Estimated by a model fitted to DFT

We ran ML-predicted hybrid DFT (HSE06) on the (As_O + Cu_Hf) complex in o-hafnium oxide [#29] and found that its binding energy (positive if they attract) (As_O(-1) + Cu_Hf(-2) → As_O–Cu_Hf(-3)) is 1.06 eV.
We ran ML-estimated hybrid DFT (HSE06) on the (Cl_N + Li_i) complex in GaN (gallium nitride) and found that its binding energy (positive if they attract) (Cl_N(0) + Li_i(+1) → Cl_N–Li_i(+1)) is 0.22 eV.
When the (Fe_Al + S_N) complex in AlN (aluminum nitride) is calculated with estimated hybrid DFT (HSE06), the binding energy (positive if they attract) (between neutral defects) is 3.1 eV.
When the (Ge_La + In_La) complex in hexagonal lanthanum oxide [#164] is calculated with ML-estimated hybrid DFT (HSE06), the binding energy (positive if they attract) (Ge_La(-3) + In_La(-2) → Ge_La–In_La(-5)) is -0.15 eV.
When the (Si_Ga + N_i) complex in monoclinic InGaZnO4 (IGZO) [#10] (chemically ordered alloy) is calculated with ML-estimated hybrid DFT (HSE06), the binding energy (positive if they attract) (Fermi level at mid-gap) is 0.08 eV.
We ran estimated hybrid DFT (HSE06) on the (B_C + Pt_C) complex in cubic C (carbon) [#227] and found that its binding energy (positive if they attract) (B_C(-1) + Pt_C(-2) → B_C–Pt_C(-3)) is -1.55 eV.
We ran ML-predicted hybrid DFT (HSE06) on the (Cd_Al + Zn_Al) complex in corundum (alumina) and found that its binding energy (positive if they attract) (Fermi level at the conduction band's bottom) is -0.45 eV.
When the (S_Ge + Ni_i) complex in Ge (germanium) is calculated with ML-predicted hybrid DFT (HSE06), the binding energy (positive if they attract) (between neutral defects) is 0.46 eV.
When the (Fe_i + O_i) complex in monoclinic ordered Hf0.5Zr0.5O2 [#7] (chemically ordered alloy) is calculated with ML-estimated hybrid DFT (HSE06), the binding energy (positive if they attract) (between neutral defects) is 2.76 eV.
When the (P_O + Ni_i) complex in rutile tin dioxide is calculated with ML-hybrid DFT (HSE06), the binding energy (positive if they attract) (P_O(-1) + Ni_i(+1) → P_O–Ni_i(0)) is 1.18 eV.
We ran ML-predicted hybrid DFT (HSE06) on the (Ga_Si + Na_Si) complex in alpha-quartz silica and found that its binding energy (positive if they attract) (Ga_Si(-1) + Na_Si(-3) → Ga_Si–Na_Si(-4)) is -2.19 eV.
We ran surrogate hybrid DFT (HSE06) on the (Be_Zr + Mg_Zr) complex in monoclinic zirconia and found that its binding energy (positive if they attract) (between neutral defects) is 1.4 eV.
We ran ML-hybrid DFT (HSE06) on the (O_C + S_C) complex in 3C-silicon carbide and found that its binding energy (positive if they attract) (Fermi level at the valence band's top) is -1.75 eV.
We ran surrogate hybrid DFT (HSE06) on C on N's site next to interstitial F in BN [F-43m] and found that its binding energy (positive if they attract) (between neutral defects) is 2.96 eV.
We ran ML-hybrid DFT (HSE06) on La on Mg's site next to Se on O's site in MgO [Fm-3m] and found that its binding energy (positive if they attract) (La_Mg(+1) + Se_O(+2) → La_Mg–Se_O(+3)) is -0.63 eV.
When the (F_O + Na_Cu) complex in cuprite (cuprous oxide) is calculated with ML-estimated hybrid DFT (HSE06), the binding energy (positive if they attract) (Fermi level at mid-gap) is 0.47 eV.
When the (Be_Ge + Si_Ge) complex in hexagonal germanium dioxide is calculated with estimated hybrid DFT (HSE06), the binding energy (positive if they attract) (Be_Ge(-1) + Si_Ge(0) → Be_Ge–Si_Ge(-1)) is 0.14 eV.
We ran surrogate hybrid DFT (HSE06) on Ti on Si's site next to Zr on Si's site in β-Si3N4 [P63/m] and found that its binding energy (positive if they attract) (Ti_Si(-1) + Zr_Si(-2) → Ti_Si–Zr_Si(-3)) is -0.39 eV.
We ran ML-hybrid DFT (HSE06) on Bi on Si's site next to interstitial Na in diamond cubic Si [Fd-3m] and found that its binding energy (positive if they attract) (Bi_Si(0) + Na_i(+1) → Bi_Si–Na_i(+1)) is -0.02 eV.
When the (La_Sr + Cu_i) complex in antiferrodistortive strontium titanate is calculated with ML-predicted hybrid DFT (HSE06), the binding energy (positive if they attract) (between neutral defects) is -0.11 eV.
We ran ML-predicted hybrid DFT (HSE06) on the (In_Ga + Na_i) complex in GaAs (gallium arsenide) and found that its binding energy (positive if they attract) (between neutral defects) is 0.04 eV.
When the (C_Zn + Mg_Zn) complex in ZnO (zinc oxide) is calculated with ML-predicted hybrid DFT (HSE06), the binding energy (positive if they attract) (between neutral defects) is 0.24 eV.
When the (O_Se + Si_Se) complex in ZnSe (zinc selenide) is calculated with ML-hybrid DFT (HSE06), the binding energy (positive if they attract) (O_Se(0) + Si_Se(-2) → O_Se–Si_Se(-2)) is 0.14 eV.